Surrogate-model predictions

estimated HSE06 predicts that iron substituting for gallium paired with fluorine substituting for antimony in gallium antimonide has a complex binding energy (neutral pair from neutral constituents, positive means attraction) of 0.98 eV.
ML-HSE06 gives a hydrogen interstitial defect paired with sulfur substituting for oxygen in bixbyite indium(III) oxide (space group Ia3̄) a complex binding energy (S(O)⁰ + Hᵢ¹⁺ ⇌ (S(O)-Hᵢ)¹⁺, positive means attraction) of 0.15 eV.
surrogate HSE06 predicts that Ca on W's site next to a vacancy of W in 2H-WS2 (space group P63/mmc) has a complex binding energy (Ca(W)¹⁻ + V(W)¹⁻ ⇌ (Ca(W)-V(W))²⁻, positive means attraction) of 1.67 eV.
ML-HSE06 predicts that indium substituting for aluminum paired with calcium substituting for aluminum in α-aluminum oxide (space group R3̄c) has a complex binding energy (neutral pair from neutral constituents, positive means attraction) of 0.15 eV.
ML-HSE06 predicts that an iron interstitial defect paired with lanthanum substituting for gallium in β-gallium(III) oxide has a complex binding energy (Fermi level at the conduction band minimum, positive means attraction) of 0.16 eV.
surrogate r2SCAN gives Re migration by the interstitial mechanism in InP (space group F-43m) (zinc-blende, charge +2) a migration barrier of 1.25 eV.
surrogate HSE06 predicts that Cu on Ga's site next to interstitial Cl in wurtzite GaN (space group P63mc) has a complex binding energy (Cu(Ga)¹⁻ + Clᵢ¹⁺ ⇌ (Cu(Ga)-Clᵢ)⁰, positive means attraction) of 1.46 eV.
ML-estimated HSE06 predicts that a manganese interstitial defect paired with a substitutional aluminum impurity in silicon has a complex binding energy (Al(Si)¹⁻ + Mnᵢ¹⁺ ⇌ (Al(Si)-Mnᵢ)⁰, positive means attraction) of 0.73 eV.
estimated HSE06 gives a vacancy on the aluminum sublattice paired with lutetium substituting for aluminum in aluminum arsenide a complex binding energy (Lu(Al)⁰ + V(Al)³⁻ ⇌ (Lu(Al)-V(Al))³⁻, positive means attraction) of 0.34 eV.
ML-HSE06 gives a hydrogen interstitial defect paired with scandium substituting for silicon in zincblende silicon carbide a complex binding energy (Fermi level at the conduction band minimum, positive means attraction) of 0.77 eV.
ML-estimated HSE06 gives a substitutional selenium impurity paired with a substitutional phosphorus impurity in germanium a complex binding energy (P(Ge)¹⁺ + Se(Ge)²⁺ + 2 e⁻ ⇌ (P(Ge)-Se(Ge))¹⁺, positive means attraction) of 0.47 eV.
ML-estimated HSE06 predicts that molybdenum substituting for aluminum paired with carbon substituting for aluminum in aluminum nitride has a complex binding energy (Fermi level at the conduction band minimum, positive means attraction) of 1.2 eV.
surrogate r2SCAN predicts that Coᵢ migration in gallium(III) phosphide (singly positive) has a migration barrier of 0.67 eV.
estimated HSE06 gives sodium substituting for silicon paired with germanium substituting for silicon in beta-silicon nitride a complex binding energy (Fermi level at the valence band maximum, positive means attraction) of 0.19 eV.
surrogate HSE06 gives phosphorus substituting for silicon paired with bismuth substituting for germanium in zincblende Si₀.₅Ge₀.₅ (space group F4̄3m) (an ordered alloy) (remark: shallow levels aren't counted) a (1+/2+) thermodynamic transition level above the valence band edge of 0.61 eV.
ML-predicted r2SCAN predicts that migration of the Ge(Ca)–V(Ca) pair in calcium fluoride (space group Fm3̄m) (fluorite-type, doubly negative) has a migration barrier of 1.74 eV.
ML-HSE06 gives nitrogen substituting for oxygen paired with arsenic substituting for zinc in zinc(II) oxide (remark: shallow levels aren't counted) a (0/1+) thermodynamic transition level above the valence band edge of 2.18 eV.
ML-HSE06 predicts that Sn on C's site next to interstitial Li in C (space group Fd-3m) (remark: shallow levels aren't counted) has a (1−/0) thermodynamic transition level above the valence band edge of 4.04 eV.
ML-estimated r2SCAN gives Cuᵢ migration in hafnia (space group P2₁/c) (monoclinic, singly negative) a migration barrier of 1.86 eV.
ML-r2SCAN predicts that Si migration by the interstitial mechanism in ZrO2 (space group P42/nmc) (tetragonal, charge -2) has a migration barrier of 1.27 eV.
estimated HSE06 gives gallium substituting for yttrium paired with copper substituting for yttrium in bixbyite yttria a complex binding energy (Cu(Y)²⁻ + Ga(Y)¹⁻ ⇌ (Cu(Y)-Ga(Y))³⁻, positive means attraction) of 0.12 eV.
estimated HSE06 gives scandium substituting for indium paired with nitrogen substituting for oxygen in IGZO (space group P2/m) (an ordered alloy) a complex binding energy (N(O)¹⁻ + Sc(In)⁰ ⇌ (N(O)-Sc(In))¹⁻, positive means attraction) of -0.13 eV.
ML-HSE06 predicts that Ti migration by the interstitial mechanism in InGaAs2 (space group P-4m2) (ordered zinc-blende, charge +4) has a migration barrier of 1.59 eV.
ML-estimated HSE06 predicts that Re migration by the interstitial mechanism in BN (space group P63/mmc) (hexagonal, charge 0) has a migration barrier of 0.43 eV.
estimated HSE06 predicts that Sb on Cu's site next to a vacancy of Cu in Cu2O (space group Pn-3m) has a complex binding energy (neutral pair from neutral constituents, positive means attraction) of 1.79 eV.
estimated r2SCAN predicts that Sbᵢ migration in boron arsenide (space group F4̄3m) (zinc-blende, singly negative) has a migration barrier of 1.45 eV.
ML-estimated HSE06 gives a hydrogen interstitial defect paired with a hydrogen interstitial defect in α-quartz germania (space group P3₁21) a complex binding energy (Hᵢ¹⁻ + Hᵢ¹⁺ ⇌ (Hᵢ-Hᵢ)⁰, positive means attraction) of 2.64 eV.
estimated HSE06 gives sodium substituting for zinc paired with magnesium substituting for zinc in zincblende zinc sulphide a complex binding energy (Mg(Zn)⁰ + Na(Zn)¹⁻ + h⁺ ⇌ (Mg(Zn)-Na(Zn))⁰, positive means attraction) of 0.09 eV.
ML-HSE06 predicts that yttrium substituting for hafnium paired with niobium substituting for hafnium in hafnon (hafnium orthosilicate) has a complex binding energy (Nb(Hf)⁰ + Y(Hf)¹⁻ ⇌ (Nb(Hf)-Y(Hf))¹⁻, positive means attraction) of 0.04 eV.
estimated HSE06 gives migration of the F(Se)–V(Se) pair in zinc(II) selenide (singly negative) a migration barrier of 2.43 eV.
surrogate HSE06 gives magnesium substituting for tungsten paired with arsenic substituting for tungsten in 2H-tungsten diselenide (space group P6₃/mmc) a complex binding energy (Fermi level at the conduction band minimum, positive means attraction) of -0.8 eV.
ML-estimated HSE06 predicts that tellurium substituting for oxygen paired with aluminum substituting for strontium in tetragonal STO has a complex binding energy (neutral pair from neutral constituents, positive means attraction) of 0.69 eV.